Machine-learning estimates, not calculations

monoclinic HfO2 (P21/c), complex of the I_O substitutional defect and the Sr-on-Hf substitution at nearest-neighbour separation / surrogate HSE06 / binding energy for E_F pinned at the conduction band's bottom 0.64 eV
4H-SiC, Ge_Si-H_i complex / estimated HSE06 / complex binding energy for total charge +1 0.14 eV